Estimates for ideal, clean interfaces

MgBr2(0001) with a rhombohedral MoS2(0001) overlayer
functional: ML-estimated r2SCAN+rVV10
ideal work of separation: 0.2 J/m²

Bi2MgO6(100) with a FeAl6(111) overlayer
functional: ML-estimated r2SCAN+rVV10
remark: this method failed a lab check: work of separation
ideal work of separation: 5.7 J/m²

interface between Cu3Au(111) and fluorite-structured BaF2(111)
functional: ML-estimated r2SCAN+rVV10
remark: this method failed a lab check: a work of adhesion's change between two substrates
ideal work of separation: 0.5 J/m²

ScGe2(010) with a TiAl(001) overlayer
functional: ML-estimated r2SCAN+rVV10
ideal work of separation: 5.3 J/m²

F-43m SiC(100) on P3m1 CuScS2(11-20)
functional: ML-estimated r2SCAN+rVV10
ideal work of separation: 2.8 J/m²

I4/mmm MoSi2(001) on P-4m2 HgCdTe2(100) [zincblende (110)]
functional: ML-estimated r2SCAN+rVV10
remark: this method failed a lab check: work of separation
ideal work of separation: 0.9 J/m²

LaScO3(001) with an Al(110) overlayer
functional: ML-estimated r2SCAN+rVV10
remark: this method failed a lab check: work of separation
ideal work of separation: 1.8 J/m²

KMgH3(100) with a LaCd(100) overlayer
functional: ML-estimated r2SCAN+rVV10
remark: this method failed a lab check: work of separation
ideal work of separation: 0.6 J/m²